# Approximate values from a learned model for materials that may not exist (not calculations)

When the Ir(111)–WSSe monolayer (S side down) interface is calculated with ML-r2SCAN+rVV10, the rigid work of separation is 1.19 J/m^2.